ML-r²SCAN+rVV10 predicts that silicon phosphorus lanthanum zirconium oxide glass (P/(Si+P+La+Zr) = 0.21, La/(Si+P+La+Zr) = 0.2, Zr/(Si+P+La+Zr) = 0.19) (remark: a learned potential made the glass) has a dens. of 3.78 g cm⁻³.

ML-r²SCAN gives Ga<sub>5</sub>Ir<sub>4</sub>Ni (space group P4/mmm) a ħω_p of 4.75 eV.

ML-HSE predicts that BeKS<sub>3</sub>Tl (space group Cmcm) has an estimated energy band gap of 1.78 eV.

an ML model of a dielectric-dependent hybrid + SOC predicts that β-Ga2O3/β-AlIn0.25Ga0.75O3 on β-Al0.5Ga1.5O3(001) (remark: this method failed a lab check) has a valence band offset ΔE<sub>v</sub> (positive if lower in β-AlIn<sub>0.25</sub>Ga<sub>0.75</sub>O<sub>3</sub>) of 0.11 eV.

ML-r²SCAN+rVV10 predicts that P-3m1 TiTe<sub>2</sub> (0001) deposited on R-3m CdCl<sub>2</sub> (0001) (remark: this method failed a lab check) has a work of separation W<sub>sep</sub> of 0.22 J/m^2.

ML-HSE06 + SOC gives the AlGaN (25% Al)/In<sub>0.125</sub>Al<sub>0.5</sub>Ga<sub>0.375</sub>N heterojunction (substrate: Al<sub>0.1875</sub>Ga<sub>0.8125</sub>N(0001)) (remark: this method failed a lab check) a valence band offset ΔE<sub>v</sub> (positive if lower in In<sub>0.125</sub>Al<sub>0.5</sub>Ga<sub>0.375</sub>N) of -0.01 eV.

ML-r²SCAN+rVV10 predicts that Cs<sub>2</sub>F<sub>6</sub>GdNa (space group C2/m) has a hole effective mass m<sub>p</sub>* of 20.0 mₑ.

ML-r²SCAN predicts that MnPd<sub>9</sub>Zr<sub>2</sub> (space group P4/mmm) has a ħω_p of 3.56 eV.

ML-r²SCAN predicts that a (001)-oriented surface of B<sub>4</sub>Ba (space group P4/mbm) has a surface energy σ of 0.88 J/m^2.

ML-r²SCAN with HSE06 band edges predicts that the TaMoN/ZnO (0001) interface (remark: this method failed a lab check) has a Schottky barrier to the conduction band of -0.62 eV.

ML-r²SCAN+U gives RbAg2FeV2O8 (space group P-3) (remark: without LO-TO splitting) a highest optical phonon frequency at Γ of 921 cm^-1.

ML-r²SCAN predicts that a (001)-oriented surface of F<sub>10</sub>Fr<sub>5</sub>Nb<sub>3</sub>O<sub>10</sub>Ta<sub>2</sub> (space group I4/m) has an ionisation energy of 4.83 eV.

ML-r²SCAN gives Hf5Pd2C7 (space group Amm2) a shear elastic modulus of 128 GPa.

ML-r²SCAN+U predicts that Br<sub>4</sub>CoF<sub>2</sub>Li<sub>2</sub>Os (space group P-1) has a hole effective mass m<sub>p</sub>* of 2.69 mₑ.

ML-r²SCAN predicts that Al<sub>13</sub>Cu<sub>3</sub>H<sub>10</sub>O<sub>26</sub> (space group R-3m) has a static dielectric constant ε<sub>0</sub> of 15.5.

ML-r²SCAN0 gives Cs4KHf2F13 (space group Fddd) a static dielectric constant ε<sub>0</sub> of 7.0.

ML-r²SCAN+rVV10 gives amorphous W22Sb16Se62 (remark: a learned potential made the glass) a dens. of 6.35 g cm⁻³.

ML-r²SCAN+rVV10 predicts that K3Au3Bi2 (space group R-3m) has a compression modulus of 25.0 GPa.

ML-r²SCAN predicts that a single scandium impurity atom in fcc Au has a solution energy relative to the elemental solute of -2.52 eV.

an ML model of a learned potential gives SiMgON glass (26.9 at.% Si, 11 at.% Mg, 57.2 at.% O and 5 at.% N) a dens. of 2.48 g cm⁻³.

ML-r²SCAN gives AsGeNi<sub>3</sub> (space group Pmmn) an intrinsic resistivity at 300 K of 18.4 μΩ·cm.

ML-GGA-PBEsol predicts that Na<sub>2</sub>Zn<sub>15</sub>Zr<sub>2</sub> (space group R-3m) has a compression modulus of 84 GPa.

an ML model of a learned potential predicts that silicon strontium oxide glass (Sr/(Si+Sr) = 0.16) has a dens. of 2.58 g cm⁻³.

an ML model of the study of a defect (r²SCAN, against HSE06's band edges) gives Ge-site Al (AlGe) in CdGe<sub>4</sub>O<sub>9</sub> (space group P222<sub>1</sub>) (remark: further charges may be stable) a defect formation energy for a midgap Fermi level, minimized over the allowed atomic chemical potentials of 1.14 eV.

ML-r²SCAN predicts that a (001)-oriented surface of Al<sub>15</sub>BCo<sub>16</sub> (space group P-1) has a surface energy σ of 2.21 J/m^2.

ML-r²SCAN+rVV10 with HSE06 band edges predicts that Sn-site Cr (CrSn) in SSn (space group Pnma) (in the growth that favours it most) (remark: further charges may be stable) has a defect formation energy with E<sub>F</sub> halfway between the VBM and CBM of 1.27 eV.

ML-HSE gives BaTb2PdO5 (space group P4/mbm) an electronic part of the relative permittivity (ε<sub>el</sub>) of 4.69.

ML-r²SCAN gives Ag2ZnSiPo2Se2 (space group P1) (temperature: 300) a mean κ<sub>lat</sub> at room temperature with no phonon–isotope scattering (r2SCAN phonon BTE) of 0.52 W m-1 K-1.

ML-r²SCAN gives PtZn<sub>2</sub>Zr<sub>2</sub> (space group P4/mbm) a shear elastic modulus of 66 GPa.

ML-r²SCAN+rVV10 with HSE06 band edges gives I-42d SiO<sub>2</sub> (001) contacted by P-31m Ta<sub>2</sub>N (0001) (remark: this method failed a lab check) a Schottky barrier to the conduction band of 2.98 eV.

ML-r²SCAN gives the (20-3) surface of Hf3Ta2C4 (space group C2/m) a surface energy σ of 2.24 J/m^2.

ML-r²SCAN+U gives Al<sub>2</sub>O<sub>5</sub>Rb<sub>4</sub> (space group C2/c) a CBM effective mass of 0.42 mₑ.